Surrogate-model predictions

Task: estimate the surrogate HSE06 result for interstitial Ni atoms, q = +2 in InGaAs2 [P-4m2] (ordered zinc-blende).
Answer: migration barrier 0.48 eV

Task: estimate the estimated r2SCAN result for Sb(i) [+5] in HfSiO4 (zircon-type).
Answer: migration barrier 1.91 eV